Surrogate-model predictions

ML-HSE06 gives a complex of Al replacing a Si atom and a Fe atom at an interstitial site in 4H-SiC a binding energy (positive if they attract) (Fermi level at the valence band's top) of 1.21 eV. estimated HSE06 predicts that a Cl_i interstitial next to interstitial Mn in diamond cubic Si (Fd-3m) has a binding energy in the neutral charge state of 1.31 eV. ML-predicted HSE06 gives a nearest-neighbor pair of a Ni_i interstitial and a Be atom occupying an Al site in sapphire (Al2O3) a binding energy (positive if they attract) (between neutral defects) of 4.37 eV. ML-estimated HSE06 gives an extra Na atom between lattice sites immediately neighbouring the C interstitial in monoclinic HfO2 (P21/c) a binding energy (positive if they attract) (C_i(+1) + Na_i(+1) → C_i–Na_i(+2)) of -0.02 eV. estimated HSE06 gives a nearest-neighbor pair of a F_i interstitial and substitutional Al on the Ga sublattice in monoclinic Ga2O3 a fixed-charge binding energy for Al_Ga(0) + F_i(+1) → Al_Ga–F_i(+1) of 0.13 eV. ML-estimated HSE06 predicts that a complex of substitutional carbon on the aluminum sublattice and a silicon atom occupying a nitrogen site in w-AlN (remark: shallow levels aren't counted) has a +2/0 thermodynamic level (from VBM) of 1.88 eV. ML-predicted HSE06 gives the Na_Si-Be_i complex in α-quartz SiO2 (remark: shallow levels aren't counted) a thermodynamic charge transition level (+2/+1) from the valence band of 0.18 eV. surrogate HSE06 gives a complex of an indium atom occupying a zirconium site and strontium replacing a zirconium atom in monoclinic ZrO2 (remark: shallow levels aren't counted) a transition level above valence band (-1/-3) of 1.75 eV.